Ni4B3/H-terminated diamond (111) Schottky contact; ML-r2SCAN; γ_int 1.12 J m-2
Pt3Ga/GaN (000-1) Schottky contact; ML-r2SCAN; γ_int 0.84 J m-2
TiAl on O-terminated diamond(001); ML-r2SCAN; γ_int -5.28 J m-2
Zr2Ni/InGaAs2 (001) Schottky contact; ML-r2SCAN; γ_int -0.62 J m-2
PtGe2 on diamond(111); ML-r2SCAN; γ_int 3.51 J m-2
VNi2/ZnO (000-1) Schottky contact; ML-r2SCAN; γ_int 0.16 J m-2
PdTe/Si (111) Schottky contact, with segregated Ca; ML-r2SCAN; γ_int -0.24 J m-2
IrSi on AlN(000-1); ML-r2SCAN; γ_int 2.00 J m-2
VP/AlSb (110) Schottky contact; ML-r2SCAN; γ_int 1.41 J m-2
Ni2In/Cd2SeTe (110) Schottky contact; ML-r2SCAN; γ_int 0.42 J m-2
ZrGe2/AlP (001) Schottky contact; ML-r2SCAN; γ_int 0.41 J m-2
W/H-terminated diamond (001) Schottky contact; ML-r2SCAN; γ_int 3.88 J m-2
CrPt3/GaP (001) Schottky contact; ML-r2SCAN; γ_int 0.39 J m-2
Pt2Te3 on AlGaN2(10-10); ML-r2SCAN; γ_int 1.99 J m-2
Hf2Au/InAs (001) Schottky contact; ML-r2SCAN; γ_int 0.15 J m-2
V3Ir on InGaP2(001); ML-r2SCAN; γ_int 0.70 J m-2